Surrogate-model predictions

With surrogate HSE06, we obtain for Ta in place of one Zr atom beside Ta substituting for Zr in monoclinic ZrO2 an energy released by the reaction Ta_Zr(0) + Ta_Zr(0) + e⁻ → Ta_Zr–Ta_Zr(-1) of 0.18 eV.